Learned estimates of DFT results for possibly hypothetical materials.

With ML-r²SCAN+rVV10, we obtain for amorphous ZrO$_2$-In$_2$O$_3$-SnO$_2$ (36.4 mol% SnO$_2$ and 21.2 mol% In$_2$O$_3$, balance ZrO$_2$) (remark: a learned potential made the glass) an E of 122 GPa.

With ML-r²SCAN+rVV10, we obtain for amorphous Sb$_{32}$Se$_{41}$Si$_{27}$ (remark: a learned potential made the glass) an E of 24.0 GPa.

With ML-r²SCAN+rVV10, we obtain for amorphous B41Ge33Cu15Nb11 oxide (remark: a learned potential made the glass) an E of 43.8 GPa.

With ML-r²SCAN+rVV10, we obtain for amorphous Sn40Sb36La24 oxide (remark: a learned potential made the glass) an E of 95 GPa.

Calculations on amorphous Ta59In41 oxide with ML-r²SCAN+rVV10 (remark: a learned potential made the glass) yield an E of 99 GPa.

With ML-r²SCAN+rVV10, we obtain for amorphous Si30Ge27S30Se13 (remark: a learned potential made the glass) an E of 39.2 GPa.

Calculations on amorphous S$_{33}$Sb$_{24}$Te$_{43}$ with ML-r²SCAN+rVV10 (remark: a learned potential made the glass) yield an E of 19.9 GPa.

Calculations on amorphous Sc54Zn40Al6 oxide with ML-r²SCAN+rVV10 (remark: a learned potential made the glass) yield an E of 119 GPa.

With ML-r²SCAN+rVV10, we obtain for amorphous Zn75As25 oxide (remark: a learned potential made the glass) an E of 80 GPa.

Calculations on amorphous Ge$_{16}$Se$_{39}$Si$_{12}$Te$_{33}$ with ML-r²SCAN+rVV10 (remark: a learned potential made the glass) yield an E of 16.0 GPa.

Calculations on amorphous B$_{26}$O$_5$Si$_{69}$ (2.479 g/cc) with ML-r²SCAN+rVV10 (remark: a learned potential made the glass) yield an E of 140 GPa.

With ML-r²SCAN+rVV10, we obtain for amorphous Si$_{0.44}$N$_{0.33}$H$_{0.23}$ (2.571 g/cc) (remark: a learned potential made the glass) an E of 153 GPa.

Calculations on amorphous Fe44Ni31Hf16B9 with ML-DFT-r2SCAN (remark: a learned potential made the glass; the modulus is about 15% above a fully relaxed glass's) yield an E of 130 GPa.

Calculations on amorphous Si$_{0.81}$Al$_{0.14}$Ba$_{0.05}$O$_x$N$_y$ (N/(N+O) = 0.46) with ML-r²SCAN+rVV10 (remark: a learned potential made the glass) yield an E of 142 GPa.

With ML-r²SCAN+rVV10, we obtain for amorphous Hf83Al10Ti7 oxide (remark: a learned potential made the glass) an E of 150 GPa.

With ML-r²SCAN+rVV10, we obtain for amorphous Lu$_{0.69}$Ti$_{0.14}$La$_{0.11}$Al$_{0.06}$O$_x$N$_y$ (N/(N+O) = 0.5) (remark: a learned potential made the glass) an E of 115 GPa.

With ML-r²SCAN+rVV10, we obtain for amorphous SiO$_2$-SrO-B$_2$O$_3$ (29.5 mol% SrO and 9.3 mol% B$_2$O$_3$, balance SiO$_2$) (remark: a learned potential made the glass) an E of 55 GPa.

Calculations on amorphous Pt oxynitride with 25% N with ML-r²SCAN+rVV10 (remark: a learned potential made the glass) yield an E of 90 GPa.

Calculations on amorphous B43Si40Zr17 oxide with ML-r²SCAN+rVV10 (remark: a learned potential made the glass) yield an E of 50.4 GPa.

Calculations on amorphous TiO$_2$-Al$_2$O$_3$-HfO$_2$ (18.3 mol% Al$_2$O$_3$ and 13 mol% HfO$_2$, balance TiO$_2$) with ML-r²SCAN+rVV10 (remark: a learned potential made the glass) yield an E of 140 GPa.

With ML-r²SCAN+rVV10, we obtain for amorphous B81Ga19 oxide (remark: a learned potential made the glass) an E of 39.4 GPa.

Calculations on amorphous Ge$_{35}$In$_5$Sb$_5$Se$_{55}$ with ML-r²SCAN+rVV10 (remark: a learned potential made the glass) yield an E of 26.0 GPa.

Calculations on amorphous La44W33Ba23 oxide with ML-r²SCAN+rVV10 (remark: a learned potential made the glass) yield an E of 50.4 GPa.

Calculations on amorphous Zn21Sb79 with ML-r²SCAN+rVV10 (remark: a learned potential made the glass) yield an E of 37.6 GPa.

With ML-r²SCAN+rVV10, we obtain for amorphous Sb$_7$Se$_{31}$Te$_{62}$ (remark: a learned potential made the glass) an E of 18.3 GPa.

With ML-r²SCAN+rVV10, we obtain for amorphous Si56Ca34La10 oxide (remark: a learned potential made the glass) an E of 72 GPa.

Calculations on amorphous La$_2$O$_3$-ZrO$_2$-HfO$_2$ (31.6 mol% La$_2$O$_3$ and 26.3 mol% HfO$_2$, balance ZrO$_2$) with ML-r²SCAN+rVV10 (remark: a learned potential made the glass) yield an E of 105 GPa.

Calculations on amorphous Si$_{29}$W$_{71}$ with ML-DFT-r2SCAN (remark: a learned potential made the glass; the modulus is about 15% above a fully relaxed glass's) yield an E of 234 GPa.

With ML-r²SCAN+rVV10, we obtain for amorphous C62H22Si7B9 at 2.623 g/cm³ (remark: a learned potential made the glass) an E of 342 GPa.

Calculations on amorphous Zn47Sn24Hf21In8 oxide with ML-r²SCAN+rVV10 (remark: a learned potential made the glass) yield an E of 117 GPa.

Calculations on amorphous Li$_4$N$_{13}$Ni$_{72}$W$_{11}$ with ML-DFT-r2SCAN (remark: a learned potential made the glass; the modulus is about 15% above a fully relaxed glass's) yield an E of 127 GPa.

With ML-r²SCAN+rVV10, we obtain for amorphous Ta$_2$O$_5$-ZrO$_2$-Ga$_2$O$_3$-SiO$_2$ (29.2 mol% ZrO$_2$, 16.9 mol% SiO$_2$ and 13.8 mol% Ga$_2$O$_3$, balance Ta$_2$O$_5$) (remark: a learned potential made the glass) an E of 93 GPa.